At the ML-DFT (r2SCAN) level, Mg3InSi in P21/m shows a Fermi-surface rms average of v_F of 8 ×10⁵ m/s.
At the ML-DFT (r2SCAN) level, GdVB4 in P6/mmm shows a Fermi-surface rms average of v_F of 5.4 ×10⁵ m/s.
At the ML-DFT (r2SCAN) level, La3Y3Ga4Ge8Rh6 in R-3m shows a Fermi-surface rms average of v_F of 3.8 ×10⁵ m/s.
According to ML-DFT (r2SCAN), Mg2Rh2Zn in Immm has a Fermi-surface rms average of v_F of 6.0 ×10⁵ m/s.
According to ML-DFT (r2SCAN), GeNi9Ga2 in P4/mmm has a Fermi-surface rms average of v_F of 2.5 ×10⁵ m/s.
At the ML-DFT (r2SCAN) level, CaHf2ZrCr2P2 in P4/nmm shows a Fermi-surface rms average of v_F of 3.5 ×10⁵ m/s.
At the ML-DFT (r2SCAN) level, AuPt4In in C2/m shows a Fermi-surface rms average of v_F of 6.3 ×10⁵ m/s.
According to ML-DFT (r2SCAN), Hf2ZrSc6Ru3O3 in P4/mmm has a Fermi-surface rms average of v_F of 3.9 ×10⁵ m/s.
According to ML-DFT (r2SCAN), Y3Ta2Cu3Si6Pt in P4/nmm has a Fermi-surface rms average of v_F of 4.1 ×10⁵ m/s.
According to ML-DFT (r2SCAN), W2CoPt in Pmmm has a Fermi-surface rms average of v_F of 5.2 ×10⁵ m/s.
At the ML-DFT (r2SCAN) level, AgIn4Bi in C2/m shows a Fermi-surface rms average of v_F of 9 ×10⁵ m/s.
At the ML-DFT (r2SCAN) level, Ca6Ag2P in P21/c shows a Fermi-surface rms average of v_F of 3.2 ×10⁵ m/s.
According to ML-DFT (r2SCAN), PdCu5Al6 in Cmmm has a Fermi-surface rms average of v_F of 9 ×10⁵ m/s.
According to ML-DFT (r2SCAN), ScV4C4 in I4/m has a Fermi-surface rms average of v_F of 3.3 ×10⁵ m/s.
According to ML-DFT (r2SCAN), Zr5Bi3P in P63/mcm has a Fermi-surface rms average of v_F of 3.1 ×10⁵ m/s.
According to ML-DFT (r2SCAN), NbRhIrPt in Pmmm has a Fermi-surface rms average of v_F of 4.7 ×10⁵ m/s.
At the ML-DFT (r2SCAN) level, Ti8Al3Zn16In9 in F-43m shows a Fermi-surface rms average of v_F of 3.1 ×10⁵ m/s.
According to ML-DFT (r2SCAN), ScTa2Al3 in Cmcm has a Fermi-surface rms average of v_F of 3.9 ×10⁵ m/s.
At the ML-DFT (r2SCAN) level, Ca8La4AlCo6 in R3m shows a Fermi-surface rms average of v_F of 1.9 ×10⁵ m/s.
At the ML-DFT (r2SCAN) level, VCoIrAl in F-43m shows a Fermi-surface rms average of v_F of 2.1 ×10⁵ m/s.
At the ML-DFT (r2SCAN) level, ZrNi4B4 in P42/nmc shows a Fermi-surface rms average of v_F of 3.5 ×10⁵ m/s.
According to ML-DFT (r2SCAN), ScFe4In8 in I4/mmm has a Fermi-surface rms average of v_F of 4.1 ×10⁵ m/s.
According to ML-DFT (r2SCAN), Th2RhB10 in Pbam has a Fermi-surface rms average of v_F of 5.1 ×10⁵ m/s.
At the ML-DFT (r2SCAN) level, BaRh3N in Pm-3m shows a Fermi-surface rms average of v_F of 4.3 ×10⁵ m/s.